Estimates for ideal, clean interfaces

compound & theory & remark & work of separation [J m-2] \\
\hline
Sr(111) on Y2SiO5(001) (X2 oxyorthosilicate structure) & ML-predicted r2SCAN+rVV10 & this method failed a lab check: a work of adhesion's change between two substrates & 1 \\
film of monoclinic TiS₃(001) on tetragonal RbAlF₄(100) & ML-predicted r2SCAN+rVV10 & - & 0.22 \\
Fm-3m Co2MnGa(110) on Fm-3m NaBr(110) & ML-predicted r2SCAN+rVV10 & this method failed a lab check: work of separation & 0.74 \\
P-3m1 Ag2F(10-10) on P4/mmm NbIr(101) & ML-predicted r2SCAN+rVV10 & - & 2.47 \\
film of hexagonal Ti₂GaN(0001) on tetragonal Ca₄P₂O(101) & ML-predicted r2SCAN+rVV10 & this method failed a lab check: work of separation & 1.93 \\
HfO₂(001) (baddeleyite structure)–Pt(001) interface & ML-predicted r2SCAN+rVV10 & this method failed a lab check: a work of adhesion's change between two substrates & 1.51 \\
Fm-3m Al(111) on Pm-3m PdCu3(110) & ML-predicted r2SCAN+rVV10 & - & 3.42 \\
Cu₂O(111) (cuprite type)–Na(110) interface & ML-predicted r2SCAN+rVV10 & this method failed a lab check: a work of adhesion's change between two substrates & 1.25 \\
Fm-3m Ni(111) on R-3 CrBr3(0001) & ML-predicted r2SCAN+rVV10 & this method failed a lab check: work of separation & 0.44 \\
film of cubic Cu(111) on hexagonal LiNbO₂(0001) & ML-predicted r2SCAN+rVV10 & this method failed a lab check: work of separation & 1.06 \\
film of hexagonal WB₂(0001) on tetragonal MgF₂(100) & ML-predicted r2SCAN+rVV10 & this method failed a lab check: work of separation & 0.76 \\
P63/mmc AuSn(0001) on P4/mmm MnIr(112) & ML-predicted r2SCAN+rVV10 & - & 3.01 \\
film of cubic CoSi₂(111) on tetragonal Sn(100) & ML-predicted r2SCAN+rVV10 & - & 1.79 \\
film of orthorhombic NbB(010) on tetragonal MgSb₂O₆(100) & ML-predicted r2SCAN+rVV10 & this method failed a lab check: work of separation & 3.96 \\
film of tetragonal PdHg(110) on cubic CoSi₂(111) & ML-predicted r2SCAN+rVV10 & - & 2.24 \\
film of hexagonal BaAgP(0001) on cubic AlP(111)A & ML-predicted r2SCAN+rVV10 & - & 0.6 \\
film of tetragonal Pt₂Si(101) on tetragonal Co₂B(101) & ML-predicted r2SCAN+rVV10 & - & 3.41 \\
film of hexagonal Ti(101̄0) on cubic SnF₃(110) & ML-predicted r2SCAN+rVV10 & this method failed a lab check: work of separation & 3.8 \\
film of monoclinic Cu₆Sn₅(100) on SiO₂(100) [I4̄2d] & ML-predicted r2SCAN+rVV10 & this method failed a lab check: work of separation & 1.77 \\
film of tetragonal MoO₂(100) on cubic Rh(110) & ML-predicted r2SCAN+rVV10 & - & 2.16 \\
film of rhombohedral Ni₃Se₂(101̄1) on orthorhombic Ca₂Sn(001) & ML-predicted r2SCAN+rVV10 & this method failed a lab check: work of separation & 1.39 \\
film of orthorhombic CuSe₂(001) on trigonal CaSb₂O₆(112̄0) & ML-predicted r2SCAN+rVV10 & this method failed a lab check: work of separation & 0.72 \\
film of tetragonal BaO₂(110) on cubic CdSe(111)A & ML-predicted r2SCAN+rVV10 & - & 0.5 \\
Fddd TiSi2(010) on Pm-3m CuAu3(111) & ML-predicted r2SCAN+rVV10 & - & 2.89 \\
film of cubic ScPdSb(100) on tetragonal SnO₂(100) & ML-predicted r2SCAN+rVV10 & - & 1.45 \\
film of cubic MgPd(100) on tetragonal Ta₂Si(211) & ML-predicted r2SCAN+rVV10 & - & 3.6 \\
film of orthorhombic Mo₂C(101) on orthorhombic Zr₂Se(010) & ML-predicted r2SCAN+rVV10 & - & 3.88 \\
Pm-3m ScAl3(110) on Fm-3m SrCl2(111) & ML-predicted r2SCAN+rVV10 & this method failed a lab check: work of separation & 0.4 \\
CaMoO₄(112) (scheelite type)–Fe(110) interface & ML-predicted r2SCAN+rVV10 & this method failed a lab check: a work of adhesion's change between two substrates & 1.06 \\
Sr(001) on GeO2(100) (rutile structure) & ML-predicted r2SCAN+rVV10 & this method failed a lab check: a work of adhesion's change between two substrates & 2.41 \\
film of cubic KCl(110) on orthorhombic AgCu₂PS₄(010) & ML-predicted r2SCAN+rVV10 & - & 0.31 \\
film of tetragonal Nb₅Se₄(110) on cubic Pb(100) & ML-predicted r2SCAN+rVV10 & - & 0.82 \\